Within ML-r²SCAN, the (010) surface of Ni3CuCd4Zn4 [Pm] is found to have an electron work function of 4.36 eV.
A (130) slab of Co$_5$Ga$_3$ [Cmmm] was studied in ML-r²SCAN, where its electron work function equals 4.57 eV.
Within ML-PBEsol, a (310) slab of Ga$_{13}$Nb$_2$ [P4$_2$/mnm] is found to have an electron work function of 4.26 eV.
A (101) slab of CoNi$_3$Si$_4$ [P2$_1$/m] was studied in ML-r²SCAN, where its electron work function equals 4.75 eV.